Values estimated by a neural network (not first-principles results).

crystal, space group, functional, λ × ρ0 [×10⁻¹⁶ Ω m²]
HoRhAu, Imma, ML-r²SCAN, 17.0
orthorhombic Ir5Lu2B4, "Fmmm, No. 69", ML-r²SCAN, 22.6